Estimated by a model fitted to DFT

A N_O-I_O pair in monoclinic gallium(III) oxide was studied in ML-predicted HSE06 (remark: shallow levels aren't counted), where its (+2/+1) level relative to the valence band maximum equals 1.63 eV.